Formula & Space group & System & Method & Remark & Result \\
\hline
TiCuBiO$_4$ & Pca2$_1$ & - & ML-r2SCAN+rVV10 & - & formation energy per atom -2.0 eV atom⁻¹ \\
Ba3Pt on amorphous HfSiO4 & - & - & ML-r2SCAN meta-GGA & a learned potential made the glass & W$_{sep}$ (unrelaxed) 2.2 J/m2 \\
Ti2W2N3 & P-3m1 & - & ML-r2SCAN meta-GGA & - & Drude plasma frequency 5.3 eV \\
amorphous La$_{27.7}$Si$_{8.3}$Ti$_{1.9}$O$_{62}$ & - & - & ML-r2SCAN meta-GGA & a learned potential made the glass & predicted band gap (tail states included) 4.0 eV \\
Co with Li in solid solution (600 K) & - & - & ML-r2SCAN meta-GGA & - & free energy of grain boundary segregation -0.2 eV \\
Si$_2$As$_2$O$_7$ & Fdd2 & H at an interstitial site (H$_{\mathrm{i}}$) & an ML model of the study of a defect (r2SCAN, against HSE06's band edges) & further charges may be stable & energy of formation of the defect with the Fermi energy at the gap centre, in the growth limit that favours it 1.5 eV \\
HfInAg$_3$Te$_4$(331) surface & P$\bar{4}$3m & from the bulk band edges & ML-r2SCAN meta-GGA & - & ionisation energy 5.1 eV \\
AlZn$_3$Sr$_3$(20$\bar{1}$) surface & C2/m & - & ML-r2SCAN+rVV10 & - & E$_{surf}$ 0.6 J/m2 \\